crystal; space group; system; method; remark; result
Ho2Co2GaC (010) surface; P1; -; an ML model of the study of adsorption in HSE06 (starting from r2SCAN's structures); -; ΔE_O* (HSE06) -2.11 eV
a-Al2O3 with a MoOs metal gate; -; -; ML-r2SCAN meta-GGA; "a learned potential made the glass; this method failed a lab check"; effective gate work function φm,eff 4.16 eV
Ni2Si on a 6H-SiC(000-1) substrate; -; -; ML-r2SCAN with HSE06 band edges; this method failed a lab check; n-type barrier height 1.04 eV
CaLu2VTe4 (221) surface; P4/mmm; -; ML-RPBE; -; DFT (RPBE) adsorption energy for H* -0.24 eV
HfSn on GaP(110); -; -; ML-r2SCAN meta-GGA; -; specific interface energy γi 0.22 J/m^2
Li3Zn2SbO6; C2/m; point defect Cu(Zn), under the most favorable growth conditions for the defect; ML-r2SCAN with HSE06 band edges; further charges may be stable; energy of defect formation with the Fermi level at the gap centre 0.27 eV
SrRuO3(010) deposited on BaCO3(101); -; -; ML-r2SCAN+rVV10 with HSE06 band edges; this method failed a lab check; n-type barrier height 2.95 eV
TlFeO(CO3); Pc; -; ML-r2SCAN+U; -; ΔHf -1.44 eV/atom
TiO2(110) (P42/mnm)/Xe(110) heterostructure; -; -; ML-r2SCAN+rVV10 with HSE06 band edges; -; Ev(TiO2) - Ev(Xe) -0.16 eV
a-ZrO2 with a TiZn metal gate, interfacial oxygen 7 nm⁻²; -; -; ML-r2SCAN meta-GGA; a learned potential made the glass; W_sep (unrelaxed) 3.66 J/m^2
Fe0.36Ta0.24Si0.4 glass; -; -; ML-r2SCAN meta-GGA; a learned potential made the glass; material density 9.33 g/cm^3
F-43m BP(110) on Pbcn AlTaO4(010); -; -; ML-r2SCAN+rVV10; this method failed a lab check; work of separation W_sep 0.76 J/m^2
Bi0.59Si0.2Ba0.13Al0.08O1.535 glass; -; -; ML-r2SCAN+rVV10; a learned potential made the glass; E-modulus 46.8 GPa
Fm-3m Na2O(111) on Fd-3m Ge(100); -; -; ML-r2SCAN+rVV10; this method failed a lab check; work of separation W_sep 0.75 J/m^2
TaSeBr3; P2/c; -; ML-r2SCAN and r2SCAN+rVV10; -; static dielectric constant κ 7.1
Si0.48Ca0.29Ti0.23O1.71 glass; -; -; ML-r2SCAN with HSE06's shift; "a learned potential made the glass; this method failed a lab check"; predicted optical gap E_opt from Tauc extrapolation 4.59 eV
TlNiAlF6; P312; -; ML-HSE06 hybrid DFT; -; ε∞ 2.28
ordered Hg0.25Zn0.75S (101) surface; I-42m; from the bulk band edges; ML-HSE06 hybrid DFT; -; IP 6.66 eV
Zn4Fe2O7; C2/m; -; ML-r2SCAN+U and HSE06; -; static dielectric constant κ 12.1
YCoC2; Amm2; point defect V(C)^{0}, C-rich limit; ML-r2SCAN meta-GGA; -; formation energy E_f 1.63 eV
BaSn5Te6; C2/m; (131) surface, from the bulk band edges; ML-HSE06 hybrid DFT; -; IP 4.03 eV
Sr4Ga6O13; I-43m; -; ML-r2SCAN meta-GGA; -; electronic contribution to the dielectric constant from r2SCAN 2.86
CaSO4(010)/SrZnO2(001) heterostructure; -; -; ML-r2SCAN+rVV10 with HSE06 band edges; -; Ev(CaSO4) - Ev(SrZnO2) -1.73 eV
ZrPt3 on a ZnO(000-1) substrate; -; -; ML-r2SCAN meta-GGA; -; specific interface energy γi 0.36 J/m^2
ordered Cs2Ga0.5Al0.5Bi2; P21/m; -; ML-r2SCAN+rVV10; -; modulus of rigidity 6.5 GPa
ZrAl3 on 6H-SiC(0001); -; -; ML-r2SCAN meta-GGA; -; specific interface energy γi 1.89 J/m^2
amorphous Ag58B42 oxynitride with 22% N; -; -; ML-r2SCAN meta-GGA; a learned potential made the glass; total dielectric constant (electronic + ionic) 12.5
NaCuCrCl6; C2; -; ML-r2SCAN+U+rVV10; -; effective mass of electrons 14.0 m0
SrPbTeO6; P312; -; ML-r2SCAN meta-GGA; -; hole effective mass mh* 7.2 m0
Au(111)/rock salt-structured VN(110); -; -; ML-r2SCAN+rVV10; this method failed a lab check; work of separation W_sep 2.17 J/m^2
Al0.5625Ga0.4375Sb/In0.0625Al0.9375As, (001) orientation, at the in-plane lattice constant of In0.125Ga0.875As; -; -; ML-HSE06+SOC; this method failed a lab check; Ec(In0.0625Al0.9375As) - Ec(Al0.5625Ga0.4375Sb) 0.03 eV
Ge0.42Te0.35B0.23O1.885 glass; -; -; ML-r2SCAN with HSE06's shift; "a learned potential made the glass; this method failed a lab check"; predicted optical gap E_opt from Tauc extrapolation 4.15 eV